Machine-learning estimates, not calculations

- β-Si3N4, Ga_int [0]: surrogate r2SCAN activation energy for migration 0.26 eV
- germanium, Ga_Ge-V_Ge pair in charge state -1: estimated r2SCAN migration barrier 0.86 eV
- hafnon, HfSiO4, interstitial Ti [0]: ML-r2SCAN hopping barrier for long-range diffusion 0.46 eV
- TiO2 (P42/mnm), Y migration by the vacancy mechanism, rutile, on Ti's site, paired with a vacancy of Ti, charge -5: ML-r2SCAN migration barrier 2 eV
- lanthanum(III) oxide (La2O3) (P-3m1), vanadium interstitial migration, hexagonal, charge state +1: ML-hybrid DFT (HSE06) migration barrier 1.27 eV
- LaAlO3 (R-3c), Mn(i), q = 0, rhombohedral: ML-r2SCAN migration barrier 1.05 eV
- AlN (P63mc), +1 state of Cr interstitial, wurtzite: ML-HSE06 migration barrier 1.81 eV
- cuprite Cu2O, Fe_int^+2: estimated HSE06 migration enthalpy 0.59 eV
- SnO (P4/nmm), interstitial C diffusion, tetragonal, charge +2: surrogate r2SCAN rate-limiting migration barrier 1.04 eV
- GeO2 (P42/mnm), Mo migration by the interstitial mechanism, rutile, charge +6: ML-HSE06 hopping barrier for long-range diffusion 1.73 eV
- rutile SnO2, +3 state of Sc_int: estimated HSE06 rate-limiting migration barrier 0.58 eV
- BN (F-43m), diffusing K interstitials in the +1 charge state, zinc-blende: ML-estimated HSE06 migration barrier 1.76 eV